Crystal & Symmetry & System & Functional & Remark & Ionization potential [eV] \\
\hline
monoclinic AlLaN$_{2}$ & #14 & (001) slab & ML-r²SCAN & - & 3.82 \\
GeSeO4 & Cmmm & (010) surface & ML-r²SCAN+U & - & 7.24 \\
orthorhombic CsGe$_{2}$NiRb & #51 & (001) slab & ML-r²SCAN+rVV10 & - & 1.47 \\
TaON & P21/c & (11-1) surface & ML-r²SCAN & - & 6.51 \\
trigonal C$_{2}$Cs$_{2}$Pd & #164 & (10$\bar{1}$0) slab & ML-r²SCAN & - & 1.82 \\
rhombohedral Mg$_{2}$O$_{4}$Si & #148 & (10$\bar{1}$7) slab & ML-r²SCAN & - & 5.88 \\
tetragonal MgF$_{2}$·2H$_{2}$O & #119 & (100) slab & ML-r²SCAN+rVV10 & - & 7.81 \\
monoclinic Mg$_{4}$NP$_{7}$S$_{8}$Se$_{8}$Si$_{4}$ & #5 & (100) slab & ML-r²SCAN & - & 5.78 \\
monoclinic Ga$_{2}$P$_{4}$Sr$_{3}$ & #15 & (10$\bar{1}$) slab & ML-r²SCAN & - & 3.86 \\
triclinic Er$_{2}$K$_{5}$Na$_{5}$O$_{8}$ & #1 & (03$\bar{1}$) slab & ML-r²SCAN & 4f levels left out & 2.42 \\
orthorhombic BeGaN$_{3}$Si & #33 & (110) slab & ML-r²SCAN & - & 5.92 \\
monoclinic Ba$_{3}$LaO$_{12}$V$_{3}$ & #4 & (100) slab & ML-r²SCAN+U+rVV10 & - & 5.97 \\